monoclinic CuLuO$_8$W$_2$ (space group P2/c, no. 13); ML-DFT (r2SCAN); hole mass: 3.23 m_e
hexagonal Na$_3$PSb$_2$Sr$_3$ (space group P-62m, no. 189); ML-r2SCAN+rVV10; hole mass: 0.46 m_e
orthorhombic cesium metazirconate (space group Cmc2$_1$, no. 36); ML-DFT (r2SCAN); hole mass: 5.7 m_e
orthorhombic Au$_2$InO$_5$Tl (space group Ima2, no. 46); ML-DFT (r2SCAN); hole mass: 2.10 m_e
orthorhombic F$_4$OPbRu (space group Pbcm, no. 57); ML-DFT (r2SCAN); hole mass: 3.6 m_e
C8H9N3O2S2 (space group P-1); ML-r2SCAN+rVV10; hole mass: 6.7 m_e
rhombohedral Cs$_3$PuS$_8$Y$_3$ (space group R-3m, no. 166); ML-r2SCAN+rVV10; hole mass: 1.68 m_e
orthorhombic Ca$_2$O$_5$W (space group Pmn2$_1$, no. 31); ML-DFT (r2SCAN); hole mass: 4.6 m_e